Estimated by a model fitted to DFT

a Sn(100) coating on TiSi(110) (FeB type) was studied in ML-r2SCAN+rVV10 (remark: this method has passed no lab check, and failed one on pairs that react), where its work of separation equals 1.59 J/m².